Estimated by a model fitted to DFT

At the ML-predicted r2SCAN+rVV10 level, cobalt distannide (101) on top of Pd₃S(001) shows a work of separation (WoS) of 2.42 J/m².
At the ML-predicted r2SCAN+rVV10 level, ruthenium(0001) on top of cesium chloride (110) (remark: this method failed a lab check: work of separation) shows a work of separation (WoS) of 0.59 J/m².
According to ML-predicted r2SCAN+rVV10, copper indium telluride (001) on top of strontium orthotitanate (001) has a work of separation (WoS) of 0.39 J/m².
According to ML-predicted r2SCAN+rVV10, cadmium metaarsenate (10-10) on top of zinc metasilicate (110) has a work of separation (WoS) of 0.9 J/m².
At the ML-predicted r2SCAN+rVV10 level, SrGa₄(112) on top of silver subfluoride (01-11) shows a work of separation (WoS) of 1.64 J/m².
According to ML-predicted r2SCAN+rVV10, YRh₂(110) on top of diyttrium carbide (10-14) has a work of separation (WoS) of 3.27 J/m².
According to ML-predicted r2SCAN+rVV10, P21/m HfS3(001) on P21/c TaON(100) has a work of separation (WoS) of 0.35 J/m².
At the ML-predicted r2SCAN+rVV10 level, molybdenum disilicide (110) on top of Pt₃Ge₂(101) shows a work of separation (WoS) of 2.79 J/m².
At the ML-predicted r2SCAN+rVV10 level, P4/nmm HfSiS(001) on Cmcm ZrSi2(010) shows a work of separation (WoS) of 2.4 J/m².
At the ML-predicted r2SCAN+rVV10 level, strontium peroxide (001) on top of calcium hydride iodide (001) shows a work of separation (WoS) of 0.22 J/m².
According to ML-predicted r2SCAN+rVV10, R-3m KYS2(10-14) on Fd-3m ZnGa2O4(100) has a work of separation (WoS) of 1.25 J/m².
According to ML-predicted r2SCAN+rVV10, Pm-3m Ni3Ge(111) on Pm-3m LaPd3(111) has a work of separation (WoS) of 2.93 J/m².